Ca(001) on VC(001) (rock salt structure); ML-r²SCAN+rVV10 (remark: this method failed a lab check); work of separation: 1.7 J/m²
PdTeH2 in P-1; ML-r²SCAN+rVV10 (remark: without LO-TO splitting); highest zone-center phonon frequency: 2923 cm⁻¹
SrCu3Si9 in P4/mmm; ML-DFT (r2SCAN); formation energy: 0.0 eV per atom
MgGa6Cu2Se12 in Pnma; ML-DFT (r2SCAN); resistivity at 300 K: 94 μΩ cm
Ba₂TaS₄ in I4/mmm; ML-r²SCAN+rVV10; formation energy: -1.9 eV per atom
Hf₆Zr₂TeN₇(111) in P2; ML-r²SCAN+rVV10; surface energy: 1.8 J/m²
amorphous Te₀.₆₅Al₀.₃₅O₁.₈₂₅; ML-DFT (r2SCAN) (remark: a learned potential made the glass); static dielectric constant: 14
Li3Y(AlO3)2 in P21/c; ML-DFT (r2SCAN) (remark: without LO-TO splitting); highest zone-center phonon frequency: 866 cm⁻¹
amorphous Si–C–H (3 at.% Si, 89 at.% C and 8 at.% H, 2.314 g/cm3); ML-r²SCAN+rVV10 (remark: a learned potential made the glass); formation energy: 0.5 eV/atom
bismuth vanadate in I4₁/amd, bismuth monovacancy (v_Bi); ML-r²SCAN+rVV10 with HSE06 band edges (remark: further charges may be stable); transition level above valence band (+1/0): 0.8 eV
TaS₂/ZnTe(110); ML-r²SCAN with HSE06 band edges (remark: this method failed a lab check); electron barrier: 1.4 eV
NaZnIn₃Bi₄ in Immm; ML-r²SCAN+rVV10; plasma frequency: 3.7 eV
a-Ho₂Zr₂O₇/InGaAs₂ gate stack; ML-r²SCAN with hybrid band edges (remark: a learned potential made the glass; this method failed a lab check; 4f levels left out); electron barrier: 2.6 eV
TmAgSe2 in P212121, Hf on Tm's site; ML-r²SCAN with HSE06 band edges (remark: further charges may be stable; 4f levels left out); transition level above valence band (+1/0): 1.5 eV
RbKPdSeO₅ in P1̄; ML-hybrid DFT (HSE06); estimated band gap: 4.1 eV
Na₂Bi₂O₇ in Imma, interstitial sodium diffusion, ion charge: 2, path: the easiest; ML-HSE06 on a learned potential's paths; migration barrier: 0.3 eV
MoRh₃/3C-SiC(110); ML-r²SCAN with HSE06 band edges (remark: this method failed a lab check); electron barrier: 0.7 eV
triiron silicide(010) in Cmcm; ML-RPBE; adsorption energy of O by RPBE: -0.3 eV
Sr₁₄Ca₇Cr₈O₄₅ in Pm, lithium at the strontium position (Li_Sr); ML-DD-RSH-CAM (remark: further charges may be stable); transition level above valence band (+1/0): 1.2 eV
amorphous Ta₀.₉Al₀.₁O₂.₄; ML-r²SCAN with HSE06's shift (remark: a learned potential made the glass; this method failed a lab check); estimated Tauc gap: 4.7 eV
GaBi₃ in R3̄m; ML-r²SCAN+rVV10; bulk modulus: 46 GPa
Pb₂OClF(010)/Ba₂In₂O₅(100) stack; ML-r²SCAN+rVV10 (remark: this method failed a lab check); work of separation: 1.1 J/m²
KH₃P₂O₆ in P2₁/c; ML-DFT (r2SCAN); mean electron effective mass: 1.1 electron masses
CaLa2Al6 in P6/mmm, (30-32) surface; ML-DFT (r2SCAN); work function: 3.5 eV
MgIn₂F₄ in I4/mmm; ML-DFT (r2SCAN); mean electron effective mass: 0.4 electron masses
ZrW₂/3C-SiC(110); ML-r²SCAN with HSE06 band edges (remark: this method failed a lab check); electron barrier: 0.5 eV
In2SbAs in P41212, interstitial H; ML-hybrid DFT (HSE06) (remark: further charges may be stable); transition level above valence band (+1/0): 0.4 eV
Cu₃Au₃Al₂ in P4/mmm; ML-DFT (r2SCAN); shear modulus: 31 GPa
Ba₂CaCr₂O₈·2H₂O in P1̄; ML-DFT (r2SCAN); mean electron effective mass: 9 electron masses
amorphous B₀.₅₁Si₀.₄₉OxNy (N/(N+O) = 0.59); ML-r²SCAN+rVV10 (remark: a learned potential made the glass); Young's modulus: 124 GPa
Cr(110) on Hf-ended HfB2(0001) (aluminium diboride structure); ML-r²SCAN+rVV10 (remark: this method failed a lab check); work of separation: 4.6 J/m²
Hf₃CuGe₃Au₂(101) in P4/mmm; ML-DFT (r2SCAN); surface energy: 1.3 J/m²